Surrogate-model predictions

According to ML-r2SCAN+rVV10, the cubic YSe(100)/orthorhombic CoB(210) interface has a separation work of 2.68 J/m^2.

At the ML-r2SCAN+rVV10 level, Pm-3m ScPd3(110) on Pmc21 InGaN2(100) [wurtzite (11-20)] (remark: this method failed a lab check: work of separation) shows a separation work of 2.29 J/m^2.

At the ML-r2SCAN+rVV10 level, the orthorhombic Cu3Ge(001)/SiO2(101) [I-42d] interface (remark: this method failed a lab check: work of separation) shows a separation work of 1.64 J/m^2.

At the ML-r2SCAN+rVV10 level, the hexagonal TaB2(0001)/tetragonal Ti2N(110) interface shows a separation work of 5.38 J/m^2.

At the ML-r2SCAN+rVV10 level, the γ-Sr2GeSe4(100)/tetragonal Ba3SiO5(112) interface shows a separation work of 1.24 J/m^2.

According to ML-r2SCAN+rVV10, the CsCl-type SmRh(110)/cubic V3Ge(110) interface has a separation work of 3.87 J/m^2.

According to ML-r2SCAN+rVV10, P-3m1 Ag2BaS2(0001) on R-3m Th3N4(0001) has a separation work of 0.91 J/m^2.

At the ML-r2SCAN+rVV10 level, the cubic Mo3Si(100)/monoclinic TaTe2(20-1) interface shows a separation work of 1.7 J/m^2.

According to ML-r2SCAN+rVV10, the tetragonal Ti2N(110)/trigonal Zr5Te6(10-10) interface has a separation work of 2.55 J/m^2.

At the ML-r2SCAN+rVV10 level, the cubic RbBr(100)/rhombohedral AgInO2(01-12) interface shows a separation work of 0.5 J/m^2.

According to ML-r2SCAN+rVV10, the tetragonal TaP(001)/tetragonal LaCuOSe(102) interface (remark: this method failed a lab check: work of separation) has a separation work of 2.18 J/m^2.

According to ML-r2SCAN+rVV10, the CsCl-type NdCd(110)/tetragonal FePt(100) interface has a separation work of 3.78 J/m^2.

According to ML-r2SCAN+rVV10, Im-3m Li(110) on Pm-3m ZrRu(111) has a separation work of 2.58 J/m^2.

At the ML-r2SCAN+rVV10 level, I4/mmm TiAl3(001) on P43212 SiO2(001) (remark: this method failed a lab check: work of separation) shows a separation work of 2.54 J/m^2.

At the ML-r2SCAN+rVV10 level, the CsCl-type HoHg(111)/tetragonal PdHg(110) interface shows a separation work of 2.45 J/m^2.

According to ML-r2SCAN+rVV10, R-3m Ti5Al2C3(0001) on P21212 Pd7Se4(010) has a separation work of 4.46 J/m^2.

According to ML-r2SCAN+rVV10, Im-3m K(110) on I41/amd Sn(101) has a separation work of 0.92 J/m^2.

At the ML-r2SCAN+rVV10 level, the hexagonal YB2(10-10)/trigonal Sb2Te(0001) interface shows a separation work of 2.03 J/m^2.

According to ML-r2SCAN+rVV10, P42/mnm MoO2(100) on Fm-3m K2O(110) (remark: this method failed a lab check: work of separation) has a separation work of 1.13 J/m^2.

At the ML-r2SCAN+rVV10 level, the orthorhombic VB(010)/zinc-blende ZnTe(110) interface (remark: this method failed a lab check: work of separation) shows a separation work of 2.22 J/m^2.

At the ML-r2SCAN+rVV10 level, the hexagonal WC(10-10)/hexagonal Re(0001) interface shows a separation work of 5.65 J/m^2.

According to ML-r2SCAN+rVV10, Fm-3m Cu(100) on Pm-3n Nb3Au(111) has a separation work of 3.47 J/m^2.

According to ML-r2SCAN+rVV10, Pm-3m Ni3Ge(111) on Im-3m Ta(100) has a separation work of 4.36 J/m^2.

At the ML-r2SCAN+rVV10 level, the tetragonal MoSi2(110)/hexagonal HfB2(10-11) interface shows a separation work of 3.79 J/m^2.